Predictions of a model fitted to DFT.

With ML-DFT (r2SCAN), we obtain for glassy Si32.1Zr4O47.3N16.6 (remark: a learned potential made the glass) a static dielectric constant ε_0 of 6.09.
With ML-DFT (r2SCAN), we obtain for glassy Si-B-Y-Al-O (cation ratio Si:B:Y:Al = 40:26:20:14) (remark: a learned potential made the glass) a static dielectric constant ε_0 of 6.87.
Calculations on glassy Si29.4Ca13.2Al1.3O20.8N35.4 with ML-DFT (r2SCAN) (remark: a learned potential made the glass) yield a static dielectric constant ε_0 of 10.1.
Calculations on glassy Ge3Sb4Se3 with ML-DFT (r2SCAN) (remark: a learned potential made the glass) yield a static dielectric constant ε_0 of 30.8.
With ML-DFT (r2SCAN), we obtain for glassy Hf23.5La10Zr4.8Y1.6O32.5N27.7 (remark: a learned potential made the glass) a static dielectric constant ε_0 of 24.9.
Calculations on glassy IGTO (In:Sn:Ga = 54:26:20) with ML-DFT (r2SCAN) (remark: a learned potential made the glass) yield a static dielectric constant ε_0 of 15.1.
Calculations on glassy iridium-silicon (24 at.% Ir and 76 at.% Si, density 2.279 g/cm³) with ML-DFT (r2SCAN) (remark: a learned potential made the glass) yield a static dielectric constant ε_0 of 17.1.
Calculations on non-crystalline hafnium-tantalum-carbon (82 at.% Hf, 10 at.% Ta and 8 at.% C, density 2.146 g/cm³) with ML-DFT (r2SCAN) (remark: a learned potential made the glass) yield a static dielectric constant ε_0 of 16.9.
Calculations on non-crystalline tin-gallium-germanium (61 at.% Sn, 28 at.% Ga and 11 at.% Ge) with ML-DFT (r2SCAN) (remark: a learned potential made the glass) yield a static dielectric constant ε_0 of 25.5.
With ML-DFT (r2SCAN), we obtain for glassy potassium-arsenic-selenium (9 at.% K, 22 at.% As and 69 at.% Se) (remark: a learned potential made the glass) a static dielectric constant ε_0 of 10.8.
Calculations on glassy gallium-antimony-selenium (16 at.% Ga, 19 at.% Sb and 65 at.% Se) with ML-DFT (r2SCAN) (remark: a learned potential made the glass) yield a static dielectric constant ε_0 of 19.9.
With ML-DFT (r2SCAN), we obtain for amorphous Ti54Pt46 oxide (remark: a learned potential made the glass) a static dielectric constant ε_0 of 22.2.
Calculations on glassy indium-selenium (23 at.% In and 77 at.% Se) with ML-DFT (r2SCAN) (remark: a learned potential made the glass) yield a static dielectric constant ε_0 of 16.0.
Calculations on glassy IGZO (In:Zn:Ga = 50:27:23) with ML-DFT (r2SCAN) (remark: a learned potential made the glass) yield a static dielectric constant ε_0 of 14.5.
With ML-DFT (r2SCAN), we obtain for amorphous Hf82Mg14Cr4 oxide (remark: a learned potential made the glass) a static dielectric constant ε_0 of 18.5.
With ML-DFT (r2SCAN), we obtain for glassy Al-Ta-Si-O (cation ratio Al:Ta:Si = 69:25:6) (remark: a learned potential made the glass) a static dielectric constant ε_0 of 10.3.
Calculations on glassy Ta-doped Al2O3 (20 cation % Ta) with ML-DFT (r2SCAN) (remark: a learned potential made the glass) yield a static dielectric constant ε_0 of 10.5.
With ML-DFT (r2SCAN), we obtain for glassy Si33.2Al5.4O35N26.4 (remark: a learned potential made the glass) a static dielectric constant ε_0 of 6.38.
With ML-DFT (r2SCAN), we obtain for glassy Al30.6Hf9.7O49N10.8 (remark: a learned potential made the glass) a static dielectric constant ε_0 of 11.8.
With ML-DFT (r2SCAN), we obtain for glassy W-La-Al-O (cation ratio W:La:Al = 71:21:8) (remark: a learned potential made the glass) a static dielectric constant ε_0 of 11.0.
Calculations on glassy cobalt-germanium-antimony (20 at.% Co, 37 at.% Ge and 43 at.% Sb) with ML-DFT (r2SCAN) (remark: a learned potential made the glass) yield a static dielectric constant ε_0 of 27.6.
Calculations on amorphous Si55Ni35Y10 oxide with ML-DFT (r2SCAN) (remark: a learned potential made the glass) yield a static dielectric constant ε_0 of 7.12.
Calculations on glassy zirconium-tellurium-selenium (29 at.% Zr, 26 at.% Te and 45 at.% Se) with ML-DFT (r2SCAN) (remark: a learned potential made the glass) yield a static dielectric constant ε_0 of 21.9.
With ML-DFT (r2SCAN), we obtain for amorphous Si43Mg36Al14B7 oxide (remark: a learned potential made the glass) a static dielectric constant ε_0 of 6.53.
With ML-DFT (r2SCAN), we obtain for glassy Hf28.4Ba13.4O34.4N23.9 (remark: a learned potential made the glass) a static dielectric constant ε_0 of 18.2.
Calculations on glassy Zr-Ta-Hf-Ti-O (cation ratio Zr:Ta:Hf:Ti = 46:21:17:16) with ML-DFT (r2SCAN) (remark: a learned potential made the glass) yield a static dielectric constant ε_0 of 22.3.
Calculations on amorphous Al53Lu22Si20Ba5 oxide with ML-DFT (r2SCAN) (remark: a learned potential made the glass) yield a static dielectric constant ε_0 of 8.9.
With ML-DFT (r2SCAN), we obtain for glassy Zn-Si-W-Ga-O (cation ratio Zn:Si:W:Ga = 45:23:20:12) (remark: a learned potential made the glass) a static dielectric constant ε_0 of 9.4.
With ML-DFT (r2SCAN), we obtain for glassy Si-Mg-B-O (cation ratio Si:Mg:B = 73:22:5) (remark: a learned potential made the glass) a static dielectric constant ε_0 of 4.96.
With ML-DFT (r2SCAN), we obtain for glassy La-Al-P-O (cation ratio La:Al:P = 44:33:23) (remark: a learned potential made the glass) a static dielectric constant ε_0 of 13.9.
Calculations on amorphous Y55Al45 oxide with ML-DFT (r2SCAN) (remark: a learned potential made the glass) yield a static dielectric constant ε_0 of 14.2.
Calculations on amorphous Ti45La26Si17Al12 oxide with ML-DFT (r2SCAN) (remark: a learned potential made the glass) yield a static dielectric constant ε_0 of 18.7.